Machine-learning estimates, not calculations

[estimated HSE06] tungstenite (WS2) (P63/mmc), Cd at a W site paired with a Ti_W substitution (remark: shallow levels aren't counted): -2/-3 charge-state transition energy above the VBM = 1.37 eV
[ML-HSE06] wurtzite GaN, Ta atom occupying a Ga site paired with substitutional Zn on the Ga sublattice (remark: shallow levels aren't counted): ε(+1/0) referenced to the valence band edge = 2.96 eV
[ML-estimated HSE06] baddeleyite (ZrO2), W at a Zr site paired with an extra, interstitial Na atom (remark: shallow levels aren't counted): location of ε(+1/0) above the valence band edge = 4.51 eV
[estimated HSE06] crystalline InGaZnO4, with Ga and Zn ordered in rows, extra, interstitial H atom beside a Mg atom occupying a Ga site (remark: shallow levels aren't counted): +1/0 thermodynamic level (from VBM) = 0.07 eV